{"formula": "CuGe3Se4", "sg": "Pmn21", "case": "(010) surface", "xc": "ML-r²SCAN", "surface energy [J/m2]": 0.15}
{"formula": "Ag2MnSiS4", "sg": "P3m1", "case": "(01-13) surface", "xc": "ML-r²SCAN", "surface energy [J/m2]": 0.34}
{"formula": "Ca15PoS14", "sg": "Immm, #71", "case": "(013) surface", "xc": "ML-r²SCAN", "surface energy [J/m2]": 0.51}
{"formula": "KSbWMoO8", "sg": "I-4, #82", "case": "(100) surface", "xc": "ML-r2SCAN+rVV10", "surface energy [J/m2]": 0.36}
{"formula": "Sc2MnN2", "sg": "I4/mmm, #139", "case": "(301) surface", "xc": "ML-PBEsol", "surface energy [J/m2]": 1.65}
{"formula": "MnNi6Au", "sg": "P4/mmm", "case": "(111) surface", "xc": "ML-r²SCAN", "surface energy [J/m2]": 2.04}
{"formula": "Mg8PdCu2", "sg": "C2/m", "case": "(91-1) surface", "xc": "ML-r²SCAN", "surface energy [J/m2]": 0.93}
{"formula": "MgNi3Si2", "sg": "Imma, #74", "case": "(001) surface", "xc": "ML-r²SCAN", "surface energy [J/m2]": 1.59}
{"formula": "RbY3Hf2O9", "sg": "P2_1, #4", "case": "(001) surface", "xc": "ML-r²SCAN", "surface energy [J/m2]": 0.87}
{"formula": "GdNi4In", "sg": "F-43m", "case": "(331) surface", "xc": "ML-r²SCAN", "surface energy [J/m2]": 1.72}
{"formula": "LiBe2H3(BH4)2", "sg": "I-4, #82", "case": "(100) surface", "xc": "ML-r²SCAN", "surface energy [J/m2]": 0.08}
{"formula": "ScCuIn2", "sg": "Cmcm, #63", "case": "(010) surface", "xc": "ML-r2SCAN+rVV10", "surface energy [J/m2]": 1.09}
{"formula": "CaYTeSe", "sg": "R3m, #160", "case": "(11-20) surface", "xc": "ML-r²SCAN", "surface energy [J/m2]": 0.66}
{"formula": "La9Mn2FePd3", "sg": "I-4m2", "case": "(001) surface", "xc": "ML-r²SCAN", "surface energy [J/m2]": 0.77}
{"formula": "Ba2Y6Bi5Pd4", "sg": "Pmma, #51", "case": "(100) surface", "xc": "ML-r2SCAN+rVV10", "surface energy [J/m2]": 0.92}
{"formula": "Sr4Ga9Pb3N5", "sg": "I4mm", "case": "(110) surface", "xc": "ML-r2SCAN+rVV10", "surface energy [J/m2]": 0.83}